Estimates from a network trained on simulations for known or invented materials (not calculations):

1. Cr2GaFeO6 in Pna2_1: ML-r²SCAN, without spin-orbit coupling, over all directions CBM effective mass 16 mₑ
2. a-SiO2/(Ba,Li)Ox/a-HfO2 (Ba:Li = 50:50 in the interlayer): ML-r2SCAN (remark: a learned potential made the glass; this method failed a lab check; the HfO2 is largely crystalline) change in threshold voltage -1.20 V
3. HgCuNaSiS4 in I-4, point defect Pt_{Cu}: an ML model of the study of a defect (r²SCAN, against HSE06's band edges) (remark: further charges may be stable) defect formation energy at mid-gap under the most favorable growth conditions 1.9 eV
4. Tl(0001) on TaN-ended Ta2N(−12−11) (ε-Fe2N structure): ML-r²SCAN+rVV10 (remark: this method failed a lab check) work of separation W_sep 1.8 J/m2